At the ML-r2SCAN with HSE06 band edges level, the W_Nb defect in orthorhombic KNb₃O₈ (Cmcm) (under the most favorable growth conditions for the defect) (remark: further charges may be stable) shows an E_form (EF at midgap) of -1.51 eV.